# Estimates from a network trained on simulations for possibly hypothetical materials (not calculations)

When monoclinic AlTi2S6 (space group P2_1/c, no. 14) is calculated with ML-r2SCAN, the mass density is 2.9 g/cm3.

When monoclinic Y4Si3S12 (space group P2_1/c, no. 14) is calculated with ML-r2SCAN, the mass density is 3.3 g/cm3.

We ran ML-r2SCAN on triclinic Hf3Te8O22 (space group P-1, no. 2) and found that its mass density is 6.4 g/cm3.

We ran ML-r2SCAN+rVV10 on tetragonal MgAu2SnS4 (space group P-42m, no. 111) and found that its mass density is 5.9 g/cm3.

We ran ML-r2SCAN on tetragonal Ca2ZnSi2O7 (space group P-42_1m, no. 113) and found that its mass density is 3.4 g/cm3.

We ran ML-r2SCAN+rVV10 on monoclinic Cs2BaNpO4 (space group P2/m, no. 10) and found that its mass density is 6.8 g/cm3.

We ran ML-r2SCAN on GaNbSe2 (space group Fm-3m) and found that its mass density is 6.2 g/cm3.

When Ta5B3 (space group Cmcm) is calculated with ML-r2SCAN, the mass density is 15 g/cm3.